We used a machine-learned model to estimate what the named method would give for every value below; these are not calculations or measurements. Some random noise has been added.

This section concerns a vacant Ge site directly beside the Na_i defect in Ge (Fd-3m), whose neutral-state binding energy in estimated HSE06 is 2.0 eV.
Evaluating the segregation energy per dopant atom for a substitutional C atom at the interface that Ge(001) forms with NiGa (remark: an idealized interface) with estimated r2SCAN gives -0.4 eV.
The short answer is that the estimated HSE06 neutral complex binding energy for a single Bi atom replacing P next to one Pd atom in an interstitial position in InP is about 0.3 eV.
The estimated r2SCAN data give the film-substrate work of separation (including relaxation, with the impurity remaining on the surface where it is more stable) for a film of Ga(010) on NaF(001) (rock salt structure) with 2.9 atoms of F per square nanometre at the interface (remark: not checked against measurements) as 0.3 J/m².
Result for a single Sb atom replacing O immediately neighbouring Cr substituting for Sn in rutile SnO2 (remark: all defects neutral), estimated HSE06 level, defect-defect binding energy: 1.5 eV.
